Machine-learning estimates, not calculations

| formula | symmetry | case | method | remark | result |
|---|---|---|---|---|---|
| In2O3 | Ia-3 | Sb migration by the interstitial mechanism, bixbyite, charge +1 | ML-estimated r2SCAN | - | migration barrier 1.02 eV |
| beta-Ga2O3 | C2/m | S on O's site next to Ta on Ga's site | surrogate HSE06 | shallow levels aren't counted | transition level above valence band (+4/+2) 1.1 eV |
| wurtzite GaN | P63mc | B on Ga's site next to Na on Ga's site | ML-predicted HSE06 | - | binding energy (positive if they attract) (between neutral defects) 0.88 eV |
| diamond-cubic Ge | - | substitutional silver impurity paired with a substitutional indium impurity | ML-HSE06 | - | binding energy (positive if they attract) (Ag_Ge(-1) + In_Ge(-1) → Ag_Ge–In_Ge(-2)) 0.29 eV |
| beta-Si3N4 | P63/m | hafnium dopant on a silicon site paired with an antimony dopant on a silicon site | ML-estimated HSE06 | shallow levels aren't counted | transition level above valence band (-1/-2) 4.88 eV |
| α-Al2O3 | R-3c | Si on Al's site next to interstitial Cl | ML-estimated HSE06 | - | binding energy (positive if they attract) (Si_Al(+1) + Cl_i(+2) → Si_Al–Cl_i(+3)) -0.57 eV |
| B1 MgO | - | titanium dopant on a magnesium site paired with an interstitial nitrogen atom | estimated HSE06 | - | binding energy (positive if they attract) (Ti_Mg(+2) + N_i(0) → Ti_Mg–N_i(+2)) 0.5 eV |
| α-quartz GeO2 | P3121 | interstitial vanadium diffusion, q = +1 | ML-predicted HSE06 | - | migration barrier 1.1 eV |